A fitted model's guesses for known or invented materials (not calculations).

Mg3W on amorphous Al2O3 / ML-r2SCAN meta-GGA (remark: a learned potential made the glass) / unrelaxed interfacial separation energy per unit area: 1.68 J m⁻²
ZrPb/Al2O3 interface / ML-r2SCAN meta-GGA (remark: a learned potential made the glass) / unrelaxed interfacial separation energy per unit area: 0.69 J m⁻²
W3Cu/SiO2 interface / ML-r2SCAN meta-GGA (remark: a learned potential made the glass) / unrelaxed interfacial separation energy per unit area: 1.26 J m⁻²
crystalline W3LuN4/ZrO2 interface, with 4.5 O/nm² at the interface / ML-r2SCAN meta-GGA (remark: a learned potential made the glass) / unrelaxed interfacial separation energy per unit area: 4.62 J m⁻²
CaSr on amorphous HfSiO4 / ML-r2SCAN meta-GGA (remark: a learned potential made the glass) / unrelaxed interfacial separation energy per unit area: 2.71 J m⁻²
crystalline Hf3TiN4/HfO2 interface, with 2 O/nm² at the interface / ML-r2SCAN meta-GGA (remark: a learned potential made the glass) / unrelaxed interfacial separation energy per unit area: 4.36 J m⁻²
V3La/Al2O3 interface / ML-r2SCAN meta-GGA (remark: a learned potential made the glass) / unrelaxed interfacial separation energy per unit area: 2.50 J m⁻²
ZrLu on amorphous ZrO2 / ML-r2SCAN meta-GGA (remark: a learned potential made the glass) / unrelaxed interfacial separation energy per unit area: 4.54 J m⁻²